Estimates for ideal, clean interfaces

{"formula": "hexagonal CdSe(11-20) on a Sb2Te3(0001) substrate", "xc": "estimated r²SCAN+rVV10", "work per unit area to separate the interface into two free surfaces [J/m²]": 0.22}
{"formula": "Cu(111) on N-ended Ti3AlN(111) (antiperovskite structure)", "xc": "estimated r²SCAN+rVV10", "remark": "this method has passed no lab check, and failed one on pairs that react", "reversible work per unit area to separate the interface into two free surfaces [J/m²]": 2.65}
{"formula": "YbIn(111) on a TaRu(101) substrate", "xc": "estimated r²SCAN+rVV10", "work per unit area to separate the interface into two free surfaces [J/m²]": 2.96}
{"formula": "Pt6Si5(001) on a CuAu(110) substrate", "xc": "estimated r²SCAN+rVV10", "work per unit area to separate the interface into two free surfaces [J/m²]": 2.86}
{"formula": "KMgF3(110) on a Tb2O2Te(103) substrate", "xc": "estimated r²SCAN+rVV10", "work per unit area to separate the interface into two free surfaces [J/m²]": 0.93}
{"formula": "ZrSi2(010) on a BaNb7O9(001) substrate", "xc": "estimated r²SCAN+rVV10", "work per unit area to separate the interface into two free surfaces [J/m²]": 1.9}
{"formula": "Li(100) on an Ir3Ge7(110) substrate", "xc": "estimated r²SCAN+rVV10", "work per unit area to separate the interface into two free surfaces [J/m²]": 2.37}
{"formula": "TaN(10-11) [P-6m2] on a Ti2InN(0001) substrate", "xc": "estimated r²SCAN+rVV10", "work per unit area to separate the interface into two free surfaces [J/m²]": 4.54}
{"formula": "NbGa3(101) on a trigonal GeO2(10-10) substrate", "xc": "estimated r²SCAN+rVV10", "remark": "this method failed a lab check: work of separation", "work per unit area to separate the interface into two free surfaces [J/m²]": 2.47}
{"formula": "LiF(110) (rock salt type) covered by Cu3Au(111)", "xc": "estimated r²SCAN+rVV10", "remark": "this method failed a lab check: a work of adhesion's change between two substrates", "reversible work per unit area to separate the interface into two free surfaces [J/m²]": 0.54}
{"formula": "Au(111) on a Rh(111) substrate", "xc": "estimated r²SCAN+rVV10", "work per unit area to separate the interface into two free surfaces [J/m²]": 3.14}
{"formula": "TaN(11-20) [P-6m2] on a LaOCl(001) substrate", "xc": "estimated r²SCAN+rVV10", "remark": "this method failed a lab check: work of separation", "work per unit area to separate the interface into two free surfaces [J/m²]": 0.71}